Learned estimates of DFT results (not first-principles results)

ML-DD-RSH-CAM run on KAlSi2O6 (#15), Ca dopant on a K site (CaK) (remark: further charges may be stable) finished: (0/+) defect level above the top of the valence band = 7.91 eV
an ML model of a dielectric-dependent hybrid with spin–orbit coupling run on NaNbO3/NaTa0.5Sb0.5O3 heterojunction on Ba0.5Sr0.5TiO3(001) (remark: this method failed a lab check) finished: VBO (first layer − the second layer) = 0.53 eV
ML-r2SCAN+rVV10 run on a-(B2O3)0.273(Al2O3)0.242(SiO2)0.485 (remark: a learned potential made the glass) finished: Young's modulus (Y) = 61 GPa
ML-r2SCAN+rVV10 with HSE06 band edges run on hexagonal C(0001) contact on AlF3(0001) (remark: this method failed a lab check) finished: electron barrier height = 1.06 eV
ML-r2SCAN run on RbBa2B5O10 (P21/m) finished: static relative permittivity = 7.7
ML-r2SCAN+rVV10 with HSE06 band edges run on Mo3Ge(100) contact on Ta3N5(001) (remark: this method failed a lab check) finished: electron barrier height = 0.23 eV
ML-HSE06 run on Sr3Sc3Nb3MoO18 (Pnc2), W on Nb's site (remark: further charges may be stable) finished: (-/0) defect level above the top of the valence band = 3.91 eV
ML-HSE06 run on Ta2Cr3SbO3F27 (#14) finished: estimated E_gap = 4.34 eV